K6NiC8 (I4/mmm) was studied in ML-DFT (r2SCAN) (remark: without LO-TO splitting), where its highest-frequency Γ mode without LO–TO splitting equals 2088 cm^-1.
amorphous Zn₀.₂₅Sb₀.₀₉Te₀.₅Se₀.₁₆ was studied in ML-r²SCAN+rVV10 (remark: a learned potential made the glass), where its material density equals 5.43 g cm⁻³.
A Mg self-interstitial in Mg₂SiO₄ (magnesium orthosilicate) (P2₁/c) (defect formation energy minimized over growth conditions) was studied in ML-r²SCAN with HSE06 band edges (remark: further charges may be stable), where its defect formation energy E^f for a mid-gap Fermi level equals 1.54 eV.
Within ML-DFT (r2SCAN), Ca₅Y₅Ta₂Co₈ (Pc) is found to have an ω_p of 1.30 eV.
Within ML-DFT (r2SCAN), CaTiCr₇Co₇As₉ (P-62m) is found to have a B_0 of 121 GPa.
Within ML-PBEsol+U, SrCu₄NiO₆ (I4/m) is found to have a static k value of 15.3.
Within ML-r²SCAN+U, Sr₂MgTiO₅ (Ima2) (remark: without LO-TO splitting) is found to have a highest-frequency Γ mode without LO–TO splitting of 776 cm^-1.
Mg on Al's site in InAlO3 (P63/mmc) (in the growth that favours it most) was studied in ML-r²SCAN with HSE06 band edges (remark: further charges may be stable), where its defect formation energy E^f for a mid-gap Fermi level equals 0.76 eV.
Within ML-r²SCAN+U, Rb₂Fe₄CoAs₃Se₂O₂₂ (P-1) is found to have a B_0 of 57 GPa.
Within ML-DFT (r2SCAN), amorphous Fe₀.₃₁Ge₀.₁₂B₀.₅C₀.₀₇ (remark: a learned potential made the glass) is found to have a material density of 5.99 g cm⁻³.
Ti₅Sn₃ on Si(001) was studied in ML-DFT (r2SCAN), where its interfacial energy γ equals 0.17 J m⁻².
LaY₃Se₆ (P2₁/m) was studied in ML-r²SCAN+rVV10, where its formation energy per atom equals -2.25 eV/atom.